Machine-learning estimates, not calculations

SiGe, ordered as zinc blende (the real alloy is random), nitrogen replacing a silicon atom beside a carbon atom occupying a silicon site by surrogate HSE06 → complex binding energy for total charge +1 0.04 eV
ZrSiO4 (I41/amd), Nb migration by the interstitial mechanism, zircon-type, charge +3 by surrogate r2SCAN → activation energy for migration 0.76 eV
silicon, Cd(i) in the +2 charge state by surrogate HSE06 → migration barrier 0.63 eV
LaAlO3 (R-3c), Co on interstitial sites in charge state +3, rhombohedral by surrogate r2SCAN → rate-limiting migration barrier 2.63 eV
GaAs (F-43m), P migration by the vacancy mechanism, zinc-blende, on As's site, paired with a vacancy of As, charge -3 by ML-r2SCAN → migration energy 2.74 eV
InP (F-43m), Cd(In) diffusing via V(In) in the -4 charge state, zinc-blende by ML-r2SCAN → rate-limiting migration barrier 1.83 eV
GeO2 (P42/mnm), Cr migration by the interstitial mechanism, rutile, charge +2 by ML-predicted HSE06 → energy barrier for diffusion (excluding formation) 0.9 eV
MgO (Fm-3m), 1NN complex of one N atom in place of a host O atom with a single F interstitial by surrogate HSE06 (remark: shallow levels aren't counted) → -1/-2 level below the conduction band minimum 3.36 eV
α-SnO (P4/nmm), Te-on-O substitution paired with the Mg-on-Sn substitution at nearest-neighbour distance by ML-estimated HSE06 → binding energy for Mg_Sn(0) + Te_O(0) → Mg_Sn–Te_O(0) 0.42 eV
Hf0.5Zr0.5O2 in hafnia's polar orthorhombic form, with Hf and Zr in alternate (001) planes, Ba_Zr-Be_Zr pair by estimated HSE06 → pair binding energy (Ba_Zr(0) + Be_Zr(-2) → Ba_Zr–Be_Zr(-2)) 2 eV
2H-MoS2 (P63/mmc), As substituting for Mo and K on the Mo sublattice on neighbouring sites by estimated HSE06 → charge-conserving binding energy for As_Mo(0) + K_Mo(0) → As_Mo–K_Mo(0) 1.42 eV
bixbyite In2O3, first-neighbour pair formed by the Li_i defect and the F_i defect by surrogate HSE06 → equilibrium binding energy at mid-gap 0.7 eV